Estimated by a model fitted to DFT

Calculations on orthorhombic V₃B₄(110)/α-Ga(001) with ML-predicted r²SCAN+rVV10 yield an ideal work of separation of 2.64 J m⁻².

With ML-predicted r²SCAN+rVV10, we obtain for hexagonal TiB₂(10-12)/rhombohedral KSmS₂(10-14) (remark: this method failed a lab check: work of separation) an ideal work of separation of 1.57 J m⁻².

Calculations on Pnma PtSi(011) on I41/amd Sn(110) with ML-predicted r²SCAN+rVV10 yield an ideal work of separation of 1.54 J m⁻².

With ML-predicted r²SCAN+rVV10, we obtain for Ir(111) on B-ended NbB2(0001) (aluminium diboride structure) (remark: this method has passed no lab check, and failed one on pairs that react) an ideal work of separation of 4.48 J m⁻².

Calculations on full-Heusler Co₂FeAl(100)/cubic YZn(100) with ML-predicted r²SCAN+rVV10 yield an ideal work of separation of 3.62 J m⁻².

Calculations on Fm-3m ScS(100) on C2221 Y3TaO7(010) with ML-predicted r²SCAN+rVV10 (remark: this method failed a lab check: work of separation) yield an ideal work of separation of 0.91 J m⁻².

With ML-predicted r²SCAN+rVV10, we obtain for bct In(110)/cubic Laves phase YRh₂(100) an ideal work of separation of 2.72 J m⁻².

With ML-predicted r²SCAN+rVV10, we obtain for tetragonal Mo₅Ge₃(100)/body-centered cubic Nb(100) an ideal work of separation of 3.36 J m⁻².

With ML-predicted r²SCAN+rVV10, we obtain for monoclinic ZnSiO₃(110)/orthorhombic AlTaO₄(010) an ideal work of separation of 1.07 J m⁻².

Calculations on Pm-3m VIr3(111) on P63mc AlN(0001)B with ML-predicted r²SCAN+rVV10 (remark: this method failed a lab check: work of separation) yield an ideal work of separation of 2.78 J m⁻².

With ML-predicted r²SCAN+rVV10, we obtain for tetragonal NbTe₄(100)/cubic TmAu(110) an ideal work of separation of 1.6 J m⁻².

With ML-predicted r²SCAN+rVV10, we obtain for Fm-3m Ag(100) on Pm-3m YAg(100) an ideal work of separation of 2.39 J m⁻².